Estimated by a model fitted to DFT

cubic ZnTe, Ni at a site normally held by Zn immediately neighbouring the Sn_Zn substitutional defect | ML-HSE06 (remark: shallow levels aren't counted) | transition level above valence band (+1/0) 0.99 eV
Hf0.5Zr0.5O2 in hafnia's polar orthorhombic form, with Hf and Zr in alternate (001) planes, one Ti atom in place of a host Hf atom and the Na-on-Hf substitution on neighbouring sites | estimated HSE06 (remark: shallow levels aren't counted) | -3/-4 level, VBM-referenced 4.4 eV
hexagonal La2O3, W_La substitutional defect in the first coordination shell of substitutional Hf on the La site | estimated HSE06 (remark: shallow levels aren't counted) | E(-2/-3) − E_VBM 4.92 eV
alpha-Al2O3, Ba on Al's site next to interstitial Al | surrogate HSE06 (remark: shallow levels aren't counted) | thermodynamic charge transition level (+2/0) from the valence band 6.54 eV
monoclinic HfO2, Br replacing an O atom paired with a H_i interstitial | ML-predicted HSE06 (remark: shallow levels aren't counted) | location of ε(+4/+2) above the valence band edge 0.55 eV
zinc-blende GaP in F-43m, first-neighbour pair formed by the Zr_Ga substitutional defect and one Zr atom in place of a host Ga atom | ML-predicted HSE06 (remark: shallow levels aren't counted) | thermodynamic +2/+1 level above the valence band 1.34 eV
sinoite (Si2N2O), nearest-neighbor pair of a Co interstitial and Cl substituting for O | estimated HSE06 (remark: shallow levels aren't counted) | ε(0/-1) above the valence band maximum 5.81 eV
monoclinic ZrO2 in P21/c, Fe on Zr's site next to interstitial Be | ML-HSE06 (remark: shallow levels aren't counted) | ε(0/-2) above the valence band maximum 4.83 eV
4H-SiC, Sb_C-Sc_C complex | surrogate HSE06 (remark: shallow levels aren't counted) | +1/0 level relative to the VBM 1.56 eV
diamond cubic Si, interstitial Cu beside substitutional Au on the Si sublattice | surrogate HSE06 (remark: shallow levels aren't counted) | position of the 0/-1 level above the VBM 0.74 eV
crystalline InGaZnO4, with Ga and Zn ordered in rows, B replacing a Ga atom next to Se substituting for O | ML-predicted HSE06 (remark: shallow levels aren't counted) | +4/+2 charge-state transition energy above the VBM 0.56 eV
zinc-blende ZnS in F-43m, complex of the W-on-Zn substitution and Zr occupying one Zn site at nearest-neighbour separation | ML-HSE06 (remark: shallow levels aren't counted) | transition level above valence band (+4/+3) 0.7 eV
rutile GeO2, nearest-neighbor pair of a Ge_i interstitial and Ti substituting for Ge | surrogate HSE06 (remark: shallow levels aren't counted) | transition level above valence band (+4/+2) 2.33 eV
rhombohedral LaAlO3, Ba on La's site next to Ge on La's site | surrogate HSE06 (remark: shallow levels aren't counted) | -2/-4 ionization level above the VBM 5.11 eV
ZB InP, Si_In-Mn_i pair | ML-estimated HSE06 (remark: shallow levels aren't counted) | energy of the +3/+2 transition above the valence band top 0.12 eV
wurtzite GaN in P63mc, extra, interstitial Cr atom beside Ge substituting for Ga | ML-predicted HSE06 (remark: shallow levels aren't counted) | transition level above valence band (+4/+3) 0.09 eV